Estimates, from a fitted model

Columns: ML-estimated C11 [GPa]; ML-estimated tensile modulus [GPa]
Na₂CdF₄ (sodium cadmium fluoride) | 93 58
Mg₃GeBr₁₀ | 34.2 23.6
NbCoMo | 347 249
Pt3Ge7 | 213 138
La1.82Sr1.18Te4 | 69 53
Ag₂PbF₆ (silver lead fluoride) | 62 25.7
Mn₂.₄₃Fe₀.₄₇Ca₀.₁₂Al₁.₉₈Si₂.₇₅Ge₀.₂₅O₁₂ | 302 233
Ti₃Te₅ (titanium telluride) | 73 69